Estimates, from a fitted model

# ML-estimated highest phonon frequency [cm⁻¹]; ML-estimated melting temperature T_m [kelvins]; ML-estimated θ_D [kelvin]
SbV<sub>4</sub>S<sub>8</sub>: 433 1400 338
MnHC<sub>2</sub>I<sub>2</sub>: 2369 710 160
SrLiZnCd<sub>2</sub>Sb<sub>3</sub>: 246 1000 204
SrRe<sub>2</sub>Ru<sub>2</sub>: 263 1900 231
Na<sub>7</sub>Al<sub>3</sub>S<sub>10</sub>O<sub>30</sub>: 1144 770 399
Ga5C3N: 891 1400 498
Rb<sub>2</sub>NaSmBe<sub>3</sub>F<sub>12</sub>: 807 890 308
MnNaO<sub>3</sub>: 768 1100 436